* Ca3Er3Ga4Cu5Ir6 [#38]: ML-DFT (r2SCAN) elastic stiffness C13 90 GPa
* Ba2Pd6GaAs [#166]: ML-DFT (r2SCAN) elastic stiffness C13 69 GPa
* Mo3MnB3 [#63]: ML-DFT (r2SCAN) elastic stiffness C13 178 GPa
* Hf3Mo2C4 [C2/m]: ML-DFT (r2SCAN) elastic stiffness C13 143 GPa
* SrMgSc6Ge5 [#12]: ML-DFT (r2SCAN) elastic stiffness C13 34 GPa
* ZnSe4 [#62]: ML-DFT (r2SCAN) elastic stiffness C13 15 GPa
* LuNiPtGa [#186]: ML-DFT (r2SCAN) elastic stiffness C13 96 GPa
* BaThIr2Si6 [#99]: ML-DFT (r2SCAN) elastic stiffness C13 80 GPa
* Ti3TaPt2 [P4/mmm]: ML-DFT (r2SCAN) elastic stiffness C13 159 GPa
* AlZrIr4Zn2 [#123]: ML-DFT (r2SCAN) elastic stiffness C13 183 GPa
* Cu3Ni [#10]: ML-DFT (r2SCAN) elastic stiffness C13 113 GPa
* PdCa6Zn2 [#12]: ML-DFT (r2SCAN) elastic stiffness C13 18 GPa
* VCo3Ni12 [#123]: ML-DFT (r2SCAN) elastic stiffness C13 176 GPa
* NbWO4 [#65]: ML-r²SCAN+U elastic stiffness C13 163 GPa
* Al5AgIn4 [#123]: ML-DFT (r2SCAN) elastic stiffness C13 53 GPa
* BaNb2S3(AsS4)2 [#38]: ML-DFT (r2SCAN) elastic stiffness C13 13 GPa
* ThNi12B6 [#166]: ML-DFT (r2SCAN) elastic stiffness C13 145 GPa
* YNiPtGa [#186]: ML-DFT (r2SCAN) elastic stiffness C13 83 GPa
* SnBr3 [#12]: ML-r²SCAN+rVV10 elastic stiffness C13 5 GPa
* Li4ZnPN [C2/c]: ML-DFT (r2SCAN) elastic stiffness C13 21 GPa
* Gd2W3O12 [Pba2]: ML-DFT (r2SCAN) elastic stiffness C13 30 GPa
* CaCoZnGa2 [#123]: ML-DFT (r2SCAN) elastic stiffness C13 24 GPa
* C5H11IN2TeS [#2]: ML-r²SCAN+rVV10 elastic stiffness C13 7 GPa
* BaPd4Au3 [#123]: ML-DFT (r2SCAN) elastic stiffness C13 98 GPa
* Sc12Al12Cu3Ni13Pd6 [#12]: ML-DFT (r2SCAN) elastic stiffness C13 95 GPa
* WCa3C2Sb2 [P-6]: ML-DFT (r2SCAN) elastic stiffness C13 24 GPa
* Mn3W2Au5 [#194]: ML-DFT (r2SCAN) elastic stiffness C13 106 GPa
* Nb2Fe3Au4 [#28]: ML-DFT (r2SCAN) elastic stiffness C13 121 GPa
* Mn2Al3Zn3 [#47]: ML-DFT (r2SCAN) elastic stiffness C13 59 GPa
* Y6Sc4Cu15Ni5As20 [#1]: ML-DFT (r2SCAN) elastic stiffness C13 71 GPa
* Ge2PtGa [#38]: ML-DFT (r2SCAN) elastic stiffness C13 73 GPa
* C6H3O2NCl2 [#2]: ML-r²SCAN+rVV10 elastic stiffness C13 10 GPa